| crystal | space group | system | functional | result |
|---|---|---|---|---|
| C16H12FNO2Se | #2 | - | ML-r²SCAN + SOC | spin-splitting energy ΔE (CB) 0.0 meV |
| Cd2PSb3Si2 | #5 | at 300 K | ML-r2SCAN | phonon frequency below which 90% of the heat is carried 71.4 cm-1 |